Surrogate-model predictions

compound, symmetry, system, theory, remark, result
sinoite (N2OSi2), -, complex formed by antisite oxygen on the nitrogen sublattice and potassium at an interstitial site (O_{N}–K_{i}), surrogate HSE06, shallow levels aren't counted, (0/2+) defect level above the top of the valence band 3.15 eV
molybdenite (MoS2), "P6_3/mmc, no. 194", complex formed by fluorine on the sulfur site and silicon on the sulfur site (F_{S}–Si_{S}), ML-HSE06, shallow levels aren't counted, acceptor ionization energy (-/0) 0.61 eV